Machine-learning estimates, not calculations

According to ML-estimated r2SCAN+rVV10, Fm-3m Pt(100) on P63/mmc AuSn(10-10) has an interface separation energy of 3.02 J m-2.

According to ML-estimated r2SCAN+rVV10, a film of NdAlO₃(01-12) (R-3c) on Cu₂ZnSnS₄(001) (I-4) has an interface separation energy of 1.6 J m-2.

At the ML-estimated r2SCAN+rVV10 level, a film of PtSi(011) (Pnma) on Cu₃Sn(100) (Pmmn) shows an interface separation energy of 2.14 J m-2.

According to ML-estimated r2SCAN+rVV10, a film of TiTc(111) (Pm-3m) on TbHg(111) (Pm-3m) has an interface separation energy of 3.43 J m-2.

At the ML-estimated r2SCAN+rVV10 level, a film of Co₂MnSi(111) (Fm-3m) on Hf₅Al₃N(0001) (P6₃/mcm) shows an interface separation energy of 4.33 J m-2.

At the ML-estimated r2SCAN+rVV10 level, P4/mcc NbTe4(100) on Fm-3m TaN(100) shows an interface separation energy of 0.98 J m-2.

According to ML-estimated r2SCAN+rVV10, a film of NaInSe₂(10-14) (R-3m) on RbF(100) (Fm-3m) has an interface separation energy of 0.44 J m-2.

According to ML-estimated r2SCAN+rVV10, Fm-3m Cu(100) on Pm-3m Ni3Si(110) has an interface separation energy of 4.18 J m-2.

At the ML-estimated r2SCAN+rVV10 level, a film of HfSiO₄(100) (I4₁/amd) on LiI(110) (Fm-3m) shows an interface separation energy of 1.08 J m-2.

According to ML-estimated r2SCAN+rVV10, a film of MoSi₂(001) (I4/mmm) on VB(010) (Cmcm) has an interface separation energy of 4.51 J m-2.

According to ML-estimated r2SCAN+rVV10, I-42d CuGaS2(101) on Cmce KO(110) has an interface separation energy of 0.71 J m-2.

At the ML-estimated r2SCAN+rVV10 level, P-62m Pt2Ge(10-10) on P4/mmm CoPt(001) shows an interface separation energy of 3.93 J m-2.

At the ML-estimated r2SCAN+rVV10 level, Fm-3m Pd(110) on Pm-3m LaZn(110) shows an interface separation energy of 4.2 J m-2.

At the ML-estimated r2SCAN+rVV10 level, P6/mmm ScB2(10-11) on P63/mmc Zr2InN(10-10) shows an interface separation energy of 1.73 J m-2.

At the ML-estimated r2SCAN+rVV10 level, Pm-3m LuMg(100) on P-3m1 TiTe2(0001) shows an interface separation energy of 1.92 J m-2.

According to ML-estimated r2SCAN+rVV10, Fm-3m ThN(110) on P63/mmc Zr(10-11) has an interface separation energy of 2.86 J m-2.

At the ML-estimated r2SCAN+rVV10 level, a film of TaAs₂(20-1) (C2/m) on Ag₂BaSnS₄(001) (I222) (remark: this method failed a lab check: work of separation) shows an interface separation energy of 0.82 J m-2.

According to ML-estimated r2SCAN+rVV10, a film of Co₂MnGa(100) (Fm-3m) on BaSnO₃(100) (Pm-3m) (remark: this method failed a lab check: work of separation) has an interface separation energy of 2.94 J m-2.

At the ML-estimated r2SCAN+rVV10 level, a film of AcH₂(111) (Fm-3m) on HfSi₂(001) (Cmcm) shows an interface separation energy of 1.58 J m-2.

According to ML-estimated r2SCAN+rVV10, a film of Hf₃Al₃C₅(0001) (P6₃/mmc) on HfB₂(10-11) (P6/mmm) has an interface separation energy of 3.07 J m-2.

At the ML-estimated r2SCAN+rVV10 level, a film of BeSiN₂(100) (Pna2₁) on RbNdSe₂(0001) (R-3m) shows an interface separation energy of 0.38 J m-2.

At the ML-estimated r2SCAN+rVV10 level, a film of LaSn₃(100) (Pm-3m) on Ba₂ZnAs₂(010) (Ibam) (remark: this method failed a lab check: work of separation) shows an interface separation energy of 1.08 J m-2.

According to ML-estimated r2SCAN+rVV10, a film of Ag(110) (Fm-3m) on TiSi₂(010) (Cmcm) has an interface separation energy of 2.05 J m-2.

At the ML-estimated r2SCAN+rVV10 level, Pnma TiSi(001) on Pm-3m HoHg(110) shows an interface separation energy of 2.33 J m-2.

At the ML-estimated r2SCAN+rVV10 level, a film of TiSi₂(010) (Fddd) on RuAl(111) (Pm-3m) shows an interface separation energy of 5.17 J m-2.

According to ML-estimated r2SCAN+rVV10, Cmcm Pd3S(111) on P4/mmm TiAl(001) has an interface separation energy of 4.59 J m-2.

According to ML-estimated r2SCAN+rVV10, a film of W(100) (Pm-3n) on NiSb₂(110) (Pnnm) has an interface separation energy of 3.75 J m-2.

At the ML-estimated r2SCAN+rVV10 level, a film of Ni₃Sn₄(001) (C2/m) on NiAl(110) (Pm-3m) shows an interface separation energy of 2.2 J m-2.

According to ML-estimated r2SCAN+rVV10, I4/mmm TiH2(101) on I4/mmm La2O2Te(103) (remark: this method failed a lab check: work of separation) has an interface separation energy of 0.93 J m-2.

At the ML-estimated r2SCAN+rVV10 level, a film of BaAg₅(0001) (P6/mmm) on Na₂Te(111) (Fm-3m) (remark: this method failed a lab check: work of separation) shows an interface separation energy of 0.49 J m-2.

According to ML-estimated r2SCAN+rVV10, a film of Ba₂NF(0001) (R-3m) on TiO₂(101) (I4₁/amd) has an interface separation energy of 1.12 J m-2.

According to ML-estimated r2SCAN+rVV10, a film of LiTl(100) (Pm-3m) on Ru(10-10) (P6₃/mmc) has an interface separation energy of 2.66 J m-2.